Within ML-r2SCAN+rVV10, ordered Cs$_{1.5}$K$_{0.5}$AgAs (#6) is found to have a hole mass of 2.86 m_e. CsSe$_3$S$_3$ (#1) was studied in ML-r2SCAN+rVV10, where its hole mass equals 1.98 m_e. Tl$_2$HgSiS$_4$ (#47) was studied in ML-DFT (r2SCAN), where its hole mass equals 0.79 m_e. BeSnAs$_2$ (#122) was studied in ML-DFT (r2SCAN), where its hole mass equals 0.33 m_e. Al$_{15}$H$_{18}$O$_2$S (#4) was studied in ML-r2SCAN+rVV10, where its hole mass equals 3.8 m_e. Sc$_2$TiO$_5$ (#33) was studied in ML-r2SCAN+U, where its hole mass equals 4.0 m_e. K3HfS3 (C2/m) was studied in ML-r2SCAN+rVV10, where its hole mass equals 1.53 m_e. SrGa$_2$Cl$_8$ (#13) was studied in ML-r2SCAN+rVV10, where its hole mass equals 6.7 m_e. Within ML-r2SCAN+rVV10, Cs$_2$AgYF$_6$ (#225) is found to have a hole mass of 3.6 m_e. Within ML-DFT (r2SCAN), CaMg$_3$Cd$_2$Pd$_3$O$_{12}$ (#74) is found to have a hole mass of 2.40 m_e. Within ML-r2SCAN+rVV10, C$_9$H$_{12}$N$_2$O$_2$S (#4) is found to have a hole mass of 8.2 m_e. Within ML-DFT (r2SCAN), Cs$_2$Th(NbO$_4$)$_2$ (#141) is found to have a hole mass of 5.2 m_e.